Approximate values from a learned model:

ML-DFT-r2SCAN predicts that ZrScMoPt (space group F-43m, #216) has a solar absorptance α_s (opaque) of 40 %.